Approximate values: calculated results with some random noise added.

Here the E_v(WSi2N4) - E_v(Mo0.5W0.5S2) for a bilayer with W0.5Mo0.5S2 on top of WSi2N4 (remark: this method failed a lab check: barrier for holes) is given by approximate r2SCAN+rVV10 with HSE06 band edges as about 0.7 eV.
Approximate r2SCAN+rVV10 with HSE06 band edges | P63/m AcBr3(10-10) on Cmce FeSi2(010) | E_v(AcBr3) - E_v(FeSi2) | -2.92 eV
Within approximate HSE, the metastable (+1/0) defect level above the top of the valence band for the In-H pair (In_Zn–H_i) in wurtzite ZnO (#186) comes to about 2.51 eV.
With the approximate r²SCAN functional, the interfacial segregation energy (Si bulk reference) for the Ge/Si(111) heterostructure with an interfacial Ge or Si atom replaced by Ga (1.95×10¹⁴ per cm²) works out to about -0.5 eV.
The E_c(SnS) - E_c(MoSSe) obtained with approximate r2SCAN+rVV10 with HSE06 band edges for a bilayer with SnS on top of MoSSe is about 0.6 eV.
This section concerns crystalline V3WN4 on a-HfSiO4, interfacial oxygen 2 nm⁻² (remark: a learned potential made the glass), whose work per unit area to separate the interface without relaxation in approximate r²SCAN is about 1.3 J/m2.
The approximate HSE number for the highest TS energy among impurity hops of vacancy-assisted diffusion of substitutional S on O sites in β-Ga2O3 (q=0) is 3.7 eV.
Approximate LDA (VASP, on a learned potential's structure) puts the segregation energy per point defect for a Σ = 7 (123) boundary in Cu with C inserted into interstice 2 at about -1.1 eV.
